Machine-learning estimates, not calculations

## θ-Al2O3 in C2/m, #12, (N_i–F_O) defect complex
estimated DFT-HSE06 results
remark: shallow levels aren't counted
transition level above valence band (+2/+1): 1.52 eV

## MgO in Fm-3m, Ti on Mg's site next to interstitial N
ML-DFT-HSE06 results
remark: shallow levels aren't counted
transition level above valence band (0/-1): 5.78 eV

## c-BN, (Co_i–Ti_B) defect complex
ML-estimated DFT-HSE06 results
remark: shallow levels aren't counted
transition level above valence band (+3/+2): 0.98 eV

## rutile TiO2, (K_i–W_Ti) defect complex
surrogate DFT-HSE06 results
remark: shallow levels aren't counted
transition level above valence band (+2/+1): 3 eV

## β-Si3N4 in P63/m, #176, (Si_N–Sc_Si) defect complex
estimated DFT-HSE06 results
remark: shallow levels aren't counted
transition level above valence band (+1/0): 2.13 eV

## monoclinic HfO2, (Mg_Hf–Li_Hf) defect complex
ML-DFT-HSE06 results
remark: shallow levels aren't counted
transition level above valence band (0/-1): 1.05 eV

## ZnGaInO4 in P2/m, #10, (Sn_Zn–Nb_Ga) defect complex, ordered alloy phase
ML-predicted DFT-HSE06 results
remark: shallow levels aren't counted
transition level above valence band (+3/+2): 2.56 eV

## 2H-AlN, (Nb_Al–Cl_N) defect complex
ML-estimated DFT-HSE06 results
remark: shallow levels aren't counted
transition level above valence band (+3/+2): 2.34 eV